Estimates, from a fitted model

Columns: ML-estimated highest optical phonon frequency [cm^-1]; ML-estimated modulus of rigidity [GPa]; ML-estimated volume per atom V₀ [Å³]; ML-estimated bulk modulus [GPa]
EuTe<sub>5</sub>O<sub>12</sub> | 805 28.3 15.07 50
Na<sub>12</sub>ZnSi<sub>5</sub>NiO<sub>18</sub> | 983 31.4 12.86 68
Na3InSe3 [P213] | 241 10.4 27.1 23.0
K<sub>5</sub>B<sub>8</sub>AsH<sub>4</sub>O<sub>19</sub> | 2363 20.7 11.96 36.9
Na<sub>4</sub>CdP<sub>2</sub> | 338 13.5 26.6 26.1
SmCuSb2 | 177 28.5 23.0 75
K<sub>2</sub>LiSc<sub>0.98</sub>Cr<sub>0.02</sub>F<sub>6</sub> | 530 29.6 13.70 47.8
ordered BaTe<sub>0.75</sub>S<sub>0.25</sub> | 159 19.6 39.8 35.6